ML estimates for possibly hypothetical materials

According to ML-DFT-r2SCAN, hexagonal Co<sub>6</sub>ScSi<sub>4</sub> [P-6m2] has a cohesive energy of 5.13 eV/atom.